Crystal, Space group, Functional, Efficiency of an ideal solar cell 0.5 μm thick by direct absorption [%]
triclinic BaSr3Bi4O12, P1, ML-r²SCAN shifted to the HSE06 gap, 16.2